Approximate values: calculated results with some random noise added.

In the case of substitutional Sn on Si site 1 of plane 4, with 4 Si nearest neighbors, in sample 3 of an amorphous Pt0.50Si0.50 contact to Si, the segregation energy from the bulk from approximate r²SCAN (VASP, relaxed) is -0.04 eV.
Approximate HSE06 with spin–orbit coupling | GaAs0.1875Sb0.8125/GaAs0.0625Sb0.9375 on AlP0.1875Sb0.8125(001) | hole barrier from the first layer into the second | 0.0 eV
The approximate r2SCAN number for the unrelaxed work of separation of a crystalline Ru3Re/Al2O3 stack (remark: a learned potential made the glass) is about 0.89 J/m².
For the HgCdS (25% Hg)/MgSTe (43.75% Te) interface grown on ZnTe(110), the approximate HSE06 with spin–orbit coupling electron barrier from the first layer into the second is about 1.64 eV.
Turning to B on Si's site next to interstitial O in 4H-SiC (P63mc) (remark: B_Si–O_i(+1) can rearrange into a lower defect; B_Si–O_i can rearrange into a lower defect), the approximate r2SCAN transition level above valence band (+1/0) amounts to about 0.2 eV.
In approximate HSE06, the binding energy (positive if they attract) (between neutral defects) associated with the (S_P–Sn_In) defect complex in ZB indium phosphide is 0.46 eV.
The table lists the approximate r2SCAN metastable transition level above valence band (+1/0) for the (N_O–N_O) defect complex in hafnium oxide (HfO2) (Pca21, No. 29) as about 2.1 eV.
The entry for the Si0.6875Ge0.21875Sn0.09375/SiGe (59.375% Ge) interface grown on Si0.5Ge0.5(110) records the approximate HSE06 with spin–orbit coupling hole barrier from the first layer into the second as -0.05 eV.
Entry for the (N_O–N_O) defect complex in anatase titanium dioxide (I41/amd, No. 141) (remark: a level of N_O–N_O may be missing): approximate HSE06 metastable transition level above valence band (-1/-2) = 1.4 eV.
[approximate HSE06] The segregation energy (from the interior of Ge) for the GaAs/Ge(001) interface containing Li interstitials (1.55×10¹⁴ per cm²) is about -0.11 eV.
Here the valence offset (film less substrate) for LaOF(101) deposited on AlNbO4(001) is given by approximate r²SCAN+rVV10 with HSE06 band edges as 1.20 eV.
Within the approximate PBE0 approximation, the binding energy (positive if they attract) (Si_Hf(0) + O_i(-2) → Si_Hf–O_i(-2)) for the (Si_Hf–O_i) defect complex in polar orthorhombic hafnium oxide (Pca21, No. 29) takes the value about 0.64 eV.
Here the segregation energy from the bulk for the Se-doped a-Ti0.50Si0.50/Si contact (wide sample 9, dopant on Si site 1 in the film, next to 2 Ti + 2 Si) is given by approximate HSE06 with spin–orbit coupling as -2.19 eV.
The predicted migration barrier (in all three dimensions) for diffusion of the N_O-Va_O complex in scandium oxide (Sc2O3) (Ia-3, No. 206, bixbyite, q=-1), using approximate r2SCAN, is about 2.52 eV.
In the case of the (B_Be–H_i) defect complex in wurtzite beryllium oxide (P63mc, No. 186) (remark: B_Be–H_i(-4) may not be converged), the transition level above valence band (-2/-4) from approximate PBE0 is about 9.06 eV.
The approximate r2SCAN functional places the migration barrier (in all three dimensions) for vacancy-mediated vanadium diffusion on the Co sublattice in cobalt (Co) (P63/mmc, No. 194, hcp) at 1.2 eV.
For a system consisting of PrScO3(101) deposited on RbH(100) (remark: 4f levels left out), the approximate r²SCAN+rVV10 with HSE06 band edges valence offset (film less substrate) is about -1.54 eV.
